Machine-learning estimates.

ErGa₃ contact on Ge(100) | ML-r2SCAN with HSE06 band edges (remark: this method failed a lab check; 4f levels left out) | Schottky barrier Φ_n 0.3 eV
BaSi6 on 4H-SiC(000-1) | ML-r2SCAN with HSE06 band edges (remark: this method failed a lab check) | Schottky barrier Φ_n 1.6 eV